Approximate values from a learned model for materials that may not exist (not first-principles results)

formula	symmetry	theory	result
monoclinic Mg2O7SSn	P21	ML-r²SCAN	polaronic hole mass 18 m0
cubic MgPd6Tl	Fm-3m	ML-r²SCAN	solar-weighted absorptance of an optically thick sample 34 %